About these data: all values are estimated by a machine-learned model of the named method and are neither calculated nor measured. Some random noise has been added.

Turning to the interface between La(111) and Ti2N(101) containing 6.2 atoms/nm² of F (remark: not checked against measurements), the ML-DFT (r2SCAN) separation energy per unit area (after relaxation, impurity kept on the side that minimizes the energy) amounts to 1.7 J/m^2.
According to ML-DFT (r2SCAN), the relaxed interfacial work of separation for rutile-structured TiO2(100) coated with V(110), with 11.1 atoms/nm² of Cl at the boundary (remark: not checked against measurements) equals about 0.2 J/m^2.
The ML-r2SCAN+rVV10 prediction for the relaxed work of separation of the Al3Sc(111)/WSi-terminated W5Si3(110) junction incorporating Cl at an areal density of 9.0 nm^-2 (remark: this method has passed no lab check, and failed one on pairs that react) is 0.93 J/m^2.
Entry for Ni(001) in contact with Nb2O5(110) across an interface containing O at 8.2 atoms per nm² (remark: this method failed a lab check: a work of adhesion's change between two substrates): ML-r2SCAN+rVV10 interfacial work of separation (both surfaces relaxed, impurity retained by the one that binds it more strongly) = 0.8 J/m^2.
The ML-r2SCAN+rVV10 data give the relaxed separation energy per unit area for Ru(0001) on β-silicon nitride-structured Si3N4(10-10) with 9.1 atoms of F per square nanometre between them (remark: this method failed its lab check) as 1.54 J/m^2.
Property: interfacial work of separation (both surfaces relaxed, impurity retained by the one that binds it more strongly); system: the Sn(100)/ZnO(10-10) interface after the addition of H at 2.6 atoms per nm² (remark: this method failed a lab check: a work of adhesion's change between two substrates); ML-r2SCAN+rVV10 value: 0.8 J/m^2.
Estimated relaxed film-substrate work of separation for Sn(100) deposited over an amount of Zr equivalent to 1.08 ML on B-terminated ScB2(11-21) (remark: this method has passed no lab check, and failed one on pairs that react) (ML-r2SCAN+rVV10): 2.9 J/m^2.
For TiN(001) in contact with MgTiO3(10-14) across an interface containing a sheet density of 2.7e14 C atoms per cm² (remark: not checked against measurements), the relaxed separation energy per unit area expected from ML-DFT (r2SCAN) is about 0.9 J/m^2.
[ML-DFT (r2SCAN)] The interfacial work of separation (both surfaces relaxed, impurity retained by the one that binds it more strongly) for Ag(111) bonded to MoB2(01-12) with O at a coverage of 1 ML in between (remark: not checked against measurements) is 0.90 J/m^2.
The table lists the ML-DFT (r2SCAN) impurity-modified work of separation for V-terminated V2AlC(0001) coated with Pb(111), with 5.4 O atoms per square nanometre at the boundary (remark: not checked against measurements) as 0.8 J/m^2.
If you need the relaxed interfacial work of separation for an interface holding Cr at 10.4 atoms per nm² between Ag(001) and MoO2(100) (remark: this method has passed no lab check, and failed one on pairs that react), ML-r2SCAN+rVV10 gives about 2.4 J/m^2.
Property: relaxed work of separation (cost per unit area of detaching the film, with the impurity on the more favourable face); system: Nb(110) bonded to YF3(010) with 0.58 ML of O in between (remark: not checked against measurements); ML-DFT (r2SCAN) value: 0.6 J/m^2.
ML-r2SCAN+rVV10 puts the work of separation (relaxed, with the impurity staying on whichever surface gives the lower energy) for the Pd(111)/Pt-terminated PtCoO2(0001) stack with H at 0.29 monolayer coverage between the layers (remark: this method has passed no lab check, and failed one on pairs that react) at about 3.9 J/m^2.
If you need the work of separation for Rh(111) on rutile-structured TiO2(101) with 0.40 ML of S where the two meet (remark: this method failed a lab check: a work of adhesion's change between two substrates), ML-r2SCAN+rVV10 gives 0.30 J/m^2.
Entry for the Al(001)/polar orthorhombic hafnia-structured ZrO2(100) interface after the addition of Cl at 12.6 atoms per nm² (remark: not checked against measurements): ML-DFT (r2SCAN) relaxed separation work = 0.7 J/m^2.
This section concerns Na(110) bonded to N-terminated ε-TaN-structured TaN(11-21) with Cl at 1 monolayer coverage in between (remark: not checked against measurements), whose relaxed separation energy per unit area in ML-DFT (r2SCAN) is 1.4 J/m^2.
ML-r2SCAN+rVV10 | Ta(110) on C54-structured TiSi2(010) with 2.5 B atoms per square nanometre where the two meet (remark: this method has passed no lab check, and failed one on pairs that react) | relaxed work of separation | about 4.43 J/m^2
